Output of a DFT surrogate for possibly hypothetical materials (not calculations).

ML-r2SCAN run on BaSi6 on GaAs(001) finished: interfacial energy per unit area (γ_int) = -0.61 J/m2
ML-HSE06 run on calcium lutetium vanadium oxide Ca₂LuVO₆ (space group Cmc2₁, no. 36), La_{Ca} (remark: further charges may be stable) finished: (0/+1) donor level above the valence band = 3.44 eV